Estimates from a network trained on simulations (not simulated directly).

Ti9Mo3Al4 (space group P4/mmm) was studied in ML-r2SCAN, where its interband ε2 (2 eV) equals 27.

cesium rubidium strontium bromide (CsRb₃Sr₃Br₁₀) (space group I4/mmm, no. 139) was studied in ML-r2SCAN+rVV10 shifted to the HSE06 gap, where its birefringence at 589 nm equals 0.004.